ML estimates for real and hypothetical materials (not calculations):

ML-r2SCAN meta-GGA gives V2La2Ge2Se in I4/mmm, #139 an estimated band gap of 0.0 eV.